These calculated values have been blurred a little, so none is exact

Q: What does approximate HSE06 hybrid DFT give for the Ta_Hf–La_Hf complex in monoclinic HfO2 (remark: the host may rearrange around La_Hf–Ta_Hf(+2); the host may rearrange around La_Hf(+1))?
A: The pair binding energy for (La_Hf–Ta_Hf)•• from La_Hf• + Ta_Hf• (positive means attraction) is 0.24 eV.

Q: What does approximate HSE06 hybrid DFT give for the V_O–V_O complex in alpha-Al2O3?
A: The pair binding energy for (V_O–V_O)′ from V_O′ + V_O× (positive means attraction) is 1.41 eV.

Task: estimate the approximate HSE06 hybrid DFT result for the O_i–F_C complex in 4H-SiC (No. 186) (remark: at or just beyond a band edge in HSE06).
Answer: ε(0/-) − E_v 3.32 eV

Q: What does approximate HSE06 hybrid DFT give for V_B in hexagonal BN (remark: v_B(-3) may not be converged; v_B can rearrange into a lower defect)?
A: The ε(2-/3-) − E_v is 4.84 eV.